Estimates, from a fitted model

Columns: ML-estimated volume per atom V₀ [Å³ per atom]; ML-estimated formation enthalpy [eV/at.]
Th2SN2 = 19.08, -2.27
ThNa4C8S6O10 = 17.80, -1.29
KNp3H13 = 11.40, -0.40
ThSe8F3 = 24.2, -1.16
V15USi11 = 13.80, -0.58
U3Ni2H10C2O20 = 11.23, -1.84
CoU2S4 = 19.73, -1.53
PdU2Se4 = 23.5, -1.32
P-1 Mo4Ag6U2O21 = 14.38, -1.82
F-43m U8V4Ga = 19.14, -0.06
Pu2Nd2S2O5 = 16.92, -3.32
CuU2Te2O12 = 14.32, -2.15
UScS = 20.7, -1.29
Ni2U3AsH3O15 = 12.68, -2.29
URb2P2O10 = 16.92, -2.77
P1 UAgYb5S11F = 21.1, -1.97
Fm-3m BiPaO4 = 13.76, -2.87
P63mc U3Cu8As4 = 16.54, -0.46
Hg2Th10H10Co3Cl10 = 19.57, -1.28
Bi3U = 29.1, -0.32
NiTh2Si10 = 17.60, -0.40
Pa3Eu4Nd3Sb2O13 = 17.47, -3.33
SrPaMg4 = 28.4, -0.05